trigonal Sr2PdPtO6 (P-3m1, #164) | ML-DFT (r2SCAN) | average electron effective mass: 2.53 m₀
orthorhombic Sb2SeO2 (Pnma, #62) | ML-r²SCAN+rVV10, without spin-orbit coupling, over all directions | average electron effective mass: 0.42 m₀
trigonal CaMgCdP2 (P3m1, #156) | ML-DFT (r2SCAN) | average electron effective mass: 0.45 m₀
YTm2W3N9 (C2/c) | ML-r²SCAN, without spin-orbit coupling, over all directions | average electron effective mass: 1.69 m₀
monoclinic Y2WO4(TeO3)2 (C2/c, #15) | ML-DFT (r2SCAN) | average electron effective mass: 3.3 m₀
monoclinic Er2TiGa4O11 (C2/m, #12) | ML-r²SCAN+rVV10 | average electron effective mass: 2.72 m₀
tetragonal SrEu3Co4Br12Cl4 (I4_1/a, #88) | ML-r²SCAN+U+rVV10 | average electron effective mass: 7.2 m₀
orthorhombic K2SrCu(CO2)6 (Fmmm, #69) | ML-DFT (r2SCAN) | average electron effective mass: 9.3 m₀
orthorhombic Lu3PrO4Cl4 (Pmm2, #25) | ML-DFT (r2SCAN) | average electron effective mass: 0.88 m₀
Ba5Ti2Sn4O17 (P-1) | ML-DFT (r2SCAN) | average electron effective mass: 1.03 m₀
tetragonal Ca4Sb2O (I-42d, #122) | ML-r²SCAN+rVV10 | average electron effective mass: 0.61 m₀
cubic Rb4BaU3O12 (Im-3m, #229) | ML-DFT (r2SCAN) | average electron effective mass: 22.8 m₀
monoclinic Fe2RbKCl4 (Cm, #8) | ML-r²SCAN+rVV10 | average electron effective mass: 8.8 m₀
hexagonal K3Zr2TiS6O24 (P6_3mc, #186) | ML-r²SCAN+U | average electron effective mass: 12.3 m₀
tetragonal Sr2Ca2Sb2S (I4/mmm, #139) | ML-r²SCAN+rVV10 | average electron effective mass: 0.30 m₀
rhombohedral ZnNiLu4O8 (R3m, #160) | ML-r²SCAN+U | average electron effective mass: 0.49 m₀
rhombohedral PdSi64 (R-3m, #166) | ML-DFT (r2SCAN) | average electron effective mass: 0.38 m₀
K3La(NbO4)2 (P21) | ML-DFT (r2SCAN) | average electron effective mass: 1.45 m₀
PrP3O9·3H2O (P-6) | ML-DFT (r2SCAN) | average electron effective mass: 0.55 m₀
NaLiSr2Cl6 (Pnma) | ML-r²SCAN+rVV10 | average electron effective mass: 0.46 m₀
monoclinic NpSnBr6 (C2/m, #12) | ML-r²SCAN+rVV10 | average electron effective mass: 8.2 m₀
C6H2Cl3NO2 (P-1) | ML-r²SCAN+rVV10 | average electron effective mass: 5.8 m₀
NdNbO4 (I41/a) | ML-DFT (r2SCAN) | average electron effective mass: 2.8 m₀
rhombohedral CsLiGa2Br8 (R-3, #148) | ML-r²SCAN+rVV10 | average electron effective mass: 0.48 m₀
monoclinic Cu2CdGeTeS3 (Cm, #8) | ML-DFT (r2SCAN) | average electron effective mass: 0.132 m₀
CH5PO3Ta2 (P-1) | ML-r²SCAN+rVV10 | average electron effective mass: 2.40 m₀
OsAsTe (P21/c) | ML-DFT (r2SCAN) | average electron effective mass: 1.06 m₀
rhombohedral TlPrTe2 (R-3m, #166) | ML-DFT (r2SCAN) | average electron effective mass: 0.60 m₀
rhombohedral K7BaY2La15O30 (R32, #155) | ML-DFT (r2SCAN) | average electron effective mass: 0.79 m₀
monoclinic Ba2Cu2PuSe5 (C2/m, #12) | ML-r²SCAN+rVV10 | average electron effective mass: 10.1 m₀
triclinic Na2Ti2MoPtS8 (P1, #1) | ML-DFT (r2SCAN) | average electron effective mass: 2.12 m₀
CsPHSe3 (C2/m) | ML-r²SCAN+rVV10 | average electron effective mass: 0.42 m₀